Estimates, from a fitted model

# ML-estimated thermal conductivity [W/(m K)]; ML-estimated incompressibility [GPa]; ML-estimated Debye temperature θ_D [K]; ML-estimated volume per atom [Å³]; ML-estimated formation enthalpy [eV/atom]
La0.25Zr0.75B6 = 50 194 830 9.3 -0.46
Pb0.9Sn0.1S = 1.09 50 200 26 -0.50
Rb2Tl4S3 = 0.64 17.0 120 31 -0.67
KCdI3 = 0.404 15.7 120 38 -1.10
Sr2Ho3Nb2Co5O19 = 2.03 163 480 11.3 -2.61
P4/mmm CsBe4As3 = 5.0 49.1 360 18.5 -0.38
Ti2YKO6 = 2.86 162 590 11.8 -3.35
Ho3Al5O12 = 9.3 190 640 10.7 -3.67